Estimated by a model fitted to DFT

We ran ML-estimated r2SCAN+rVV10 on Ti₃Al(101̄0) (P6₃/mmc) grown on MgPd(111) (Pm3̄m) and found that its work of separation is 3.3 J/m².
When V₃Si(111) (Pm3̄n) grown on Pa(110) (I4/mmm) is calculated with ML-estimated r2SCAN+rVV10, the work of separation is 4 J/m².
When LaPt₂(110) (Fd3̄m) grown on NiAl(110) (Pm3̄m) is calculated with ML-estimated r2SCAN+rVV10, the work of separation is 3 J/m².
When Fm-3m ZrN(100) on Cmcm ZrSi2(001) is calculated with ML-estimated r2SCAN+rVV10, the work of separation is 2 J/m².
When CsCl(110) (Pm3̄m) grown on ZrO₂(100) (P4₂/nmc) is calculated with ML-estimated r2SCAN+rVV10, the work of separation is 0.5 J/m².
We ran ML-estimated r2SCAN+rVV10 on a Cu₃Au(111)/CeO₂(110) (fluorite structure) stack (remark: this method failed a lab check: a work of adhesion's change between two substrates) and found that its work of separation is 1.2 J/m².
We ran ML-estimated r2SCAN+rVV10 on WSi₂(110) (I4/mmm) grown on In(101) (I4/mmm) and found that its work of separation is 1.8 J/m².
When P63/mcm Hf5Ge3(10-10) on Fd-3m LaRh2(100) is calculated with ML-estimated r2SCAN+rVV10, the work of separation is 3.8 J/m².
We ran ML-estimated r2SCAN+rVV10 on TmAu(100) (Pm3̄m) grown on HfSe₃(001) (P2₁/m) (remark: this method failed a lab check: work of separation) and found that its work of separation is 2.5 J/m².
When MgB₂(0001) (P6/mmm) grown on HfB₂(101̄1) (P6/mmm) is calculated with ML-estimated r2SCAN+rVV10, the work of separation is 4.5 J/m².
When Mo(110) (Im3̄m) grown on TaIrTe₄(001) (Pmn2₁) is calculated with ML-estimated r2SCAN+rVV10, the work of separation is 1.6 J/m².
When TiIr₃(100) (Pm3̄m) grown on HfMo₂(111) (Fd3̄m) is calculated with ML-estimated r2SCAN+rVV10, the work of separation is 6.3 J/m².